Ge<sub>6</sub>Pd<sub>6</sub>Y [Ibam] was studied in ML-r²SCAN, where its ρλ product along the best axis equals 19 ×10⁻¹⁶ Ω m².

Within ML-r²SCAN, TiRh2Ge2 [I4/mmm] is found to have a ρλ product along the best axis of 12 ×10⁻¹⁶ Ω m².

Within ML-r²SCAN, Bi<sub>3</sub>InMg<sub>4</sub> [Pmm2] is found to have a ρλ product along the best axis of 25 ×10⁻¹⁶ Ω m².

SrFe2Bi2 [I4/mmm] was studied in ML-r2SCAN+rVV10, where its ρλ product along the best axis equals 43 ×10⁻¹⁶ Ω m².

Co2RuGa [Pccm] was studied in ML-r²SCAN, where its ρλ product along the best axis equals 9 ×10⁻¹⁶ Ω m².

ordered Nb<sub>3</sub>Al<sub>0.25</sub>Ga<sub>0.75</sub> [Pmmm] was studied in ML-r²SCAN, where its ρλ product along the best axis equals 10 ×10⁻¹⁶ Ω m².

BCoSc [P-62m] was studied in ML-r²SCAN, where its ρλ product along the best axis equals 11 ×10⁻¹⁶ Ω m².

Within ML-r²SCAN, AlCuAg2Pd [P4/nmm] is found to have a ρλ product along the best axis of 10 ×10⁻¹⁶ Ω m².

Within ML-r²SCAN, TiHfNiSb [P-6m2] is found to have a ρλ product along the best axis of 16 ×10⁻¹⁶ Ω m².

Within ML-r²SCAN, Cd<sub>2</sub>Mg<sub>2</sub>NSc<sub>5</sub> [P4/mbm] is found to have a ρλ product along the best axis of 21 ×10⁻¹⁶ Ω m².

Within ML-r²SCAN, InPd<sub>16</sub>Pt<sub>3</sub>Ru<sub>2</sub> [P6<sub>3</sub>/mmc] is found to have a ρλ product along the best axis of 11 ×10⁻¹⁶ Ω m².

As<sub>2</sub>CoNaZr<sub>4</sub> [Imm2] was studied in ML-r²SCAN, where its ρλ product along the best axis equals 22 ×10⁻¹⁶ Ω m².

Within ML-r²SCAN, AgInSr [Pnma] is found to have a ρλ product along the best axis of 23 ×10⁻¹⁶ Ω m².

Within ML-r²SCAN, HfAg3Zn12 [P4/mmm] is found to have a ρλ product along the best axis of 11 ×10⁻¹⁶ Ω m².

BiCrRuO6 [P-31c] was studied in ML-r²SCAN, where its ρλ product along the best axis equals 107 ×10⁻¹⁶ Ω m².

Ba3AuGa3Ge2 [P-62m] was studied in ML-r²SCAN, where its ρλ product along the best axis equals 29 ×10⁻¹⁶ Ω m².